Estimates from a network trained on simulations for possibly hypothetical materials (not simulated directly).

IrSr (R-3m, rhombohedral) by ML-r²SCAN+rVV10 => Drude plasma frequency 3.30 eV
NiIr₂Mo (P4₂/mmc, tetragonal) by ML-r2SCAN => Drude plasma frequency 4.44 eV
RhPt₅Cr₂Zr (P3m1, trigonal) by ML-r2SCAN => Drude plasma frequency 2.77 eV
AlBePd₄Sc₂ (P-3m1, trigonal) by ML-r2SCAN => Drude plasma frequency 5.04 eV
BiCe₄PTe₂ (P2/m, monoclinic) by ML-r²SCAN+rVV10 => Drude plasma frequency 1.43 eV
GaZnTi₂Hf₄ (C2, monoclinic) by ML-r2SCAN => Drude plasma frequency 2.25 eV
Ru₂Zn₃Si₄ (C2/m, monoclinic) by ML-r2SCAN => Drude plasma frequency 3.41 eV
AuLaNdSi₃ (Fmmm, orthorhombic) by ML-r2SCAN => Drude plasma frequency 2.81 eV
Cu2Sc3MnSe8 (R-3m) by ML-r2SCAN => Drude plasma frequency 1.82 eV
CaIr5In7 (P1) by ML-r2SCAN => Drude plasma frequency 2.43 eV
AuLa₂Ca (P4/mmm, tetragonal) by ML-r2SCAN => Drude plasma frequency 3.14 eV
La2Ag5Sn3Ir9 (I4/mcm) by ML-r2SCAN => Drude plasma frequency 2.62 eV